Surrogate-model predictions

Calculations on a complex of substitutional Al on the Zn sublattice and P replacing a Zn atom in crystalline InGaZnO4, with Ga and Zn ordered in rows with estimated HSE06 (remark: shallow levels aren't counted) yield a depth of the +4/+2 level below the CBM of 0.95 eV.
Calculations on Cd on Mg's site next to interstitial H in MgO [Fm-3m] with surrogate HSE06 (remark: shallow levels aren't counted) yield a transition level below conduction band (+2/+1) of 6.14 eV.
With surrogate HSE06, we obtain for Fe on the Ge site paired with Ti on the Ge site in α-quartz GeO2 [P3121] (remark: shallow levels aren't counted) a distance of the +2/+1 level below the conduction band of 5.26 eV.
Calculations on the Fe_Si substitutional defect directly beside the S-on-O substitution in α-quartz SiO2 with ML-predicted HSE06 (remark: shallow levels aren't counted) yield a depth of the +2/+1 level below the CBM of 6.86 eV.
Calculations on the Be_Al-Fe_i pair in wurtzite AlN [P63mc] with ML-estimated HSE06 (remark: shallow levels aren't counted) yield a charge transition level (+1/0) below the conduction band minimum of 3.47 eV.
With estimated HSE06, we obtain for F on C's site next to F on C's site in 4H-SiC (remark: shallow levels aren't counted) a CBM-referenced depth of ε(+2/0) of 0.99 eV.
Calculations on a single C atom replacing O in the first coordination shell of Sc occupying one La site in hexagonal La2O3 with ML-predicted HSE06 (remark: shallow levels aren't counted) yield a transition level below conduction band (0/-1) of 1.95 eV.
Calculations on Sn on Hf's site next to W on Hf's site in polar orthorhombic HfO2 with ML-HSE06 (remark: shallow levels aren't counted) yield a transition level below conduction band (+2/+1) of 3 eV.
With estimated HSE06, we obtain for the Ge-on-Zr substitution with one Si atom in place of a host Zr atom as its nearest neighbour in HfZrO4 [Pc] (an ordered alloy) (remark: shallow levels aren't counted) a charge transition level (0/-2) below the conduction band minimum of 1.42 eV.
Calculations on W on the B sublattice and Mn at an interstitial site on neighbouring sites in h-BN [P63/mmc] with estimated HSE06 (remark: shallow levels aren't counted) yield a charge transition level (0/-1) below the conduction band minimum of 0.5 eV.
Calculations on As on N's site next to F on N's site in wurtzite GaN with estimated HSE06 (remark: shallow levels aren't counted) yield a transition level below conduction band (+2/0) of 0.83 eV.
Calculations on an interstitial Co atom as a nearest neighbour of the Co_i defect in diamond cubic Si [Fd-3m] with ML-estimated HSE06 (remark: shallow levels aren't counted) yield a transition level below conduction band (+2/+1) of 0.5 eV.
Calculations on the H interstitial in the first coordination shell of one Te atom in place of a host O atom in α-Al2O3 with surrogate HSE06 (remark: shallow levels aren't counted) yield a ε(+5/+3) measured down from the conduction band edge of 7.88 eV.
With ML-estimated HSE06, we obtain for substitutional Na on the In sublattice paired with an O atom at an interstitial site in bixbyite In2O3 [Ia-3] (remark: shallow levels aren't counted) a CBM-referenced depth of ε(-1/-2) of 0.39 eV.
With surrogate HSE06, we obtain for a nearest-neighbor pair of a missing O atom and N at an O site in ceria (CeO2) (remark: shallow levels aren't counted) a ε(+4/+1) measured down from the conduction band edge of 2.08 eV.
Calculations on Si on W's site next to interstitial F in bulk 2H-WS2 with surrogate HSE06 (remark: shallow levels aren't counted) yield a transition level below conduction band (-1/-2) of 0.55 eV.